Task: estimate the ML-r²SCAN and HSE06 result for SrNdGaO₄ (Aem2).
Answer: ε(0) 19

Task: estimate the ML-r²SCAN result for Li₄Hg₃Sn₂Se₉ (P1).
Answer: ε(0) 12

Task: estimate the ML-r²SCAN+U, with HSE06's ε∞ result for FeGaV₂O₈ (P-1).
Answer: ε(0) 18

Task: estimate the ML-r²SCAN+U and HSE06 result for monoclinic Sr₂CoWO₆.
Answer: ε(0) 20

Q: What does ML-r²SCAN and r²SCAN+rVV10 give for ZrO(ClO₃)₂ (Cmc2₁)?
A: The ε(0) is 8.

Task: estimate the ML-r²SCAN and HSE06 result for CaY₂Ge₄O₁₂ (Cmme).
Answer: ε(0) 10

Task: estimate the ML-r²SCAN result for Cu₉Ag₆Se₅S₁₅Cl₅ (R3m).
Answer: ε(0) 9

Task: estimate the ML-r²SCAN and r²SCAN+rVV10 result for RbAsSe₃ (P3c1).
Answer: ε(0) 9

Task: estimate the ML-r²SCAN+U result for PaTa₇Sb₈O₄₀ (P2₁/c).
Answer: ε(0) 20

Q: What does ML-r²SCAN and r²SCAN+rVV10 give for Cr(CO₃)₂·2H₂O (P2₁/c)?
A: The ε(0) is 5.2.

Q: What does ML-r²SCAN give for Sc₂GaO₄ (Pc)?
A: The ε(0) is 22.

Q: What does ML-r²SCAN give for Ca₅W₂N₇ (P-1)?
A: The ε(0) is 14.